Estimates, from a fitted model

For each compound: ML-estimated hardness H [gigapascals]; ML-estimated formation enthalpy [eV/atom]; ML-estimated Debye temperature [K]
Ag4GeTe3 1.12 -0.11 150
BaGa2Ge0.99Sn0.01S6 (R3) 4.89 -1.17 270
Ni0.29Co1.71 1.62 -0.03 450
TeB12 29.3 -0.13 940
V4.92Ti0.08Ge3 7.6 -0.43 490
Hf0.1Sr0.9C 4.66 -0.24 300
Er6Cr23 5.3 0.06 350
SrPrAgS3 2.25 -1.84 260